Predictions of a model fitted to DFT for known or invented materials.

rhombohedral AlIn4Ga2P7 (R3m)
functional: ML-r²SCAN+rVV10 and r²SCAN
maximum thickness-shear-mode (TSM) coupling coefficient k²: 0.1 %

trigonal KCd4Br2Cl7 (P3)
functional: ML-r²SCAN+rVV10 and r²SCAN
maximum thickness-shear-mode (TSM) coupling coefficient k²: 1.4 %

orthorhombic Sr2MnZrS5 (Cmc2_1)
functional: ML-r²SCAN and PBEsol+U
maximum thickness-shear-mode (TSM) coupling coefficient k²: 3.7 %

rhombohedral Bi2CrRhO6 (R3)
functional: ML-r²SCAN+U+rVV10 and HSE06
maximum thickness-shear-mode (TSM) coupling coefficient k²: 22.5 %

orthorhombic Sr2ZnP2 (Cmc2_1)
functional: ML-r²SCAN+rVV10 and r²SCAN
maximum thickness-shear-mode (TSM) coupling coefficient k²: 17.7 %

monoclinic Rh2In2Se3S (C2)
functional: ML-r2SCAN
maximum thickness-shear-mode (TSM) coupling coefficient k²: 1.4 %

cubic C3H3LiCoO6 (P2_13)
functional: ML-r²SCAN+U+rVV10 and HSE06
maximum thickness-shear-mode (TSM) coupling coefficient k²: 2.1 %

AsTa2O9 (Cmc21)
functional: ML-r²SCAN+U+rVV10 and HSE06
maximum thickness-shear-mode (TSM) coupling coefficient k²: 1.8 %